Estimates, from a fitted model

Columns: ML-estimated band gap [eV]; ML-estimated formation enthalpy [eV atom⁻¹]
NaFe₂Rh₃O₈, 1.36 -1.4
InNdCu₂O₅, 1.91 -1.9
CuRb₀.₆Zn₁.₂₅Sn₀.₉₈Se₄, 1.19 -0.67
SrNd₆Zr₄Zn₃O₂₁, 4.83 -3.4
SrYAgS₃, 2.73 -1.9
RbBiTe₂, 0.58 -0.61
lanthanum yttrium sulfide, 2.29 -2.4
CsCa₀.₉₆Tm₀.₀₄Br₃, 6.48 -2.3